Approximate values: calculated results with some random noise added.

The approximate r²SCAN data give the single-vacancy formation energy for the niobium–vacancy pair moving on the nickel sublattice in fcc Ni (Fm-3m, no. 225) as 1.25 eV.
Our approximate r²SCAN estimate of the (-2/-3) defect level above the top of the valence band for the complex formed by an aluminum atom occupying a silicon lattice site and a vacancy on the oxygen sublattice in hafnon (HfSiO4) is about 6.06 eV.
In the approximate HSE06 description of the nitrogen–vacancy pair moving on the silicon sublattice in diamond-cubic Si (Fd-3m, no. 227, q=-1, unpaired electrons: 2), the energy of the highest saddle point for an impurity jump is 2.99 eV.
The approximate HSE06 data give the association energy (neutral pair from neutral constituents, positive = bound) for the complex formed by a calcium atom occupying an aluminum lattice site and a calcium atom occupying an aluminum lattice site in 2H-AlN as 0.7 eV.
Going by approximate HSE06, the migration energy (Em) for three-dimensional transport for the fluorine–vacancy pair moving on the oxygen sublattice in zircon-type HfSiO4 (I4_1/amd, no. 141, q=+3) (remark: The guest and the vacancy have formal charges of one sign, so they may repel, and be kept together only by the definition; The r2SCAN search in 324 sites also met a path whose top is at only about 1.7 eV) should be about 2.1 eV.
The approximate HSE06 functional places the (0 0 1) in-plane migration barrier for Cr_i diffusion in wurtzite AlN (P6_3mc, no. 186, q=0) (remark: At the highest saddle the closed shell isn't the lowest electronic state; If the spin changes on the way, to 4 unpaired electrons, the barrier in r2SCAN could be as low as 1.31 eV; If the spin changes on the way, to 4 unpaired electrons, the barrier in HSE06 could be as low as 1.23 eV; If the spin changes on the way, to 2 unpaired electrons, the barrier in r2SCAN in the smaller cell could be as low as 1.58 eV) at about 2.81 eV.
For the Hg0.375Cd0.5Mg0.125S0.1875Se0.25Te0.5625/Hg0.0625Cd0.9375S0.125Se0.5625Te0.3125 heterojunction, (110) orientation, at the in-plane lattice constant of ZnTe, the valence band discontinuity ΔEv (positive if higher in Hg0.375Cd0.5Mg0.125S0.1875Se0.25Te0.5625) at the approximate HSE06+SOC level of theory is 0.24 eV.
Approximate HSE06+SOC predicts the conduction band discontinuity ΔEc (positive if higher in Si) for the Si1−xGex (x = 0.21875)/Si heterojunction, (001) orientation, at the in-plane lattice constant of Si to be about -0.09 eV.
